Task: estimate the ML-r²SCAN + SOC result for MgInCl3 in Pnma.
Answer: valence spin splitting 0.00 meV

Q: What does ML-r²SCAN+rVV10 with HSE06 band edges give for a film of Li$_2$Te(110) on LaNbO$_4$(22-1)?
A: The conduction offset (film less substrate) is 0.61 eV.

Task: estimate the ML-r2SCAN result for tetragonal Ba$_4$MnFeWSbO$_{12}$ in P4$_2$mc.
Answer: largest atomic moment 4.0 μB

Task: estimate the ML-r²SCAN+rVV10 result for SrHg(100) with an YP(100) overlayer.
Answer: contact potential 0.53 eV